| Crystal | Symmetry | Method | Estimated onset energy in excess of the band gap Eg [eV] |
|---|---|---|---|
| Rb2Ag4Se3 | C2/m | ML-r2SCAN shifted to the HSE06 gap | 0.08 |